Si0.78125Ge0.21875/Si0.375Ge0.625 on InAs(110) was studied in ML-HSE06 with spin–orbit coupling (remark: this method failed a lab check), where its valence band offset of Si0.78125Ge0.21875 with respect to Si0.375Ge0.625 equals -0.18 eV.
the AlAs0.9375Sb0.0625/GaAs0.875P0.125 interface grown on AlSb(001) was studied in ML-HSE06 with spin–orbit coupling (remark: this method failed a lab check), where its valence band offset of AlAs0.9375Sb0.0625 with respect to GaAs0.875P0.125 equals -0.44 eV.
In0.375Al0.625P0.9375Sb0.0625/AlAs0.875P0.125 on GaAs(001) was studied in ML-HSE06 with spin–orbit coupling (remark: this method failed a lab check), where its valence band offset of In0.375Al0.625P0.9375Sb0.0625 with respect to AlAs0.875P0.125 equals 0.06 eV.
Within ML-HSE06 with spin–orbit coupling, the Zn0.125Mg0.875S0.6875Te0.3125/Al0.875Ga0.125As interface grown on In0.375Al0.625As(110) (remark: this method failed a lab check) is found to have a valence band offset of Zn0.125Mg0.875S0.6875Te0.3125 with respect to Al0.875Ga0.125As of -0.89 eV.
Within ML-HSE06 with spin–orbit coupling, the GaN/Mg0.375Zn0.625O interface grown on GaN(0001) (remark: this method failed a lab check) is found to have a valence band offset of GaN with respect to Mg0.375Zn0.625O of 0.26 eV.
In0.125Ga0.875Sb/In0.3125Al0.6875As0.25Sb0.75 on AlSb(110) was studied in ML-HSE06 with spin–orbit coupling (remark: this method failed a lab check), where its valence band offset of In0.125Ga0.875Sb with respect to In0.3125Al0.6875As0.25Sb0.75 equals 0.41 eV.
the AlAs0.3125P0.6875/AlAs interface grown on GaAs(001) was studied in ML-HSE06 with spin–orbit coupling (remark: this method failed a lab check), where its valence band offset of AlAs0.3125P0.6875 with respect to AlAs equals -0.22 eV.
the CdSe0.0625Te0.9375/CdTe interface grown on CdTe(001) was studied in ML-HSE06 with spin–orbit coupling (remark: this method failed a lab check), where its valence band offset of CdSe0.0625Te0.9375 with respect to CdTe equals -0.01 eV.
the CdS0.5625Se0.4375/In0.875Al0.125As interface grown on InAs(001) was studied in ML-HSE06 with spin–orbit coupling (remark: this method failed a lab check), where its valence band offset of CdS0.5625Se0.4375 with respect to In0.875Al0.125As equals -0.94 eV.
the Si0.75Ge0.125Sn0.125/Si0.625Ge0.25Sn0.125 interface grown on Ge(001) was studied in ML-HSE06 with spin–orbit coupling (remark: this method failed a lab check), where its valence band offset of Si0.75Ge0.125Sn0.125 with respect to Si0.625Ge0.25Sn0.125 equals -0.06 eV.
Within ML-HSE06 with spin–orbit coupling, the In0.5Ga0.5As0.8125P0.1875/AlN0.5Sb0.5 interface grown on InP(001) (remark: this method failed a lab check) is found to have a valence band offset of In0.5Ga0.5As0.8125P0.1875 with respect to AlN0.5Sb0.5 of 0.05 eV.
the Al0.5625Ga0.4375As/GaAs interface grown on CdSe0.5Te0.5(001) was studied in ML-HSE06 with spin–orbit coupling (remark: this method failed a lab check), where its valence band offset of Al0.5625Ga0.4375As with respect to GaAs equals -0.29 eV.